Estimates, from a fitted model

compound | ML-estimated band gap [electronvolts]
tetragonal Sr3Si2O7 (I4/mmm), 6.19
Gd2Hg6SeCl4O6, 2.37
VCuF3, 2.79
PH6SO8, 7.51
CaBe2Nb2W3O17, 3.41
Tl1.75Al0.25O3, 2.25
Fe1.02S0.94Se0.06, 0.75
Li2CuAs, 1.43
CuAl0.91Ga0.09Te2, 1.97
Al0.9In0.1N, 4.96
K(SiO2)2, 7.01
Co0.05Pt0.95S, 1.07
KB3Sb2O10, 4.25
Mn0.48Zn0.52GeN2, 2.65
LiMgAs0.25P0.75 (F-43m), 1.91
Hg0.08Cd0.92P, 1.06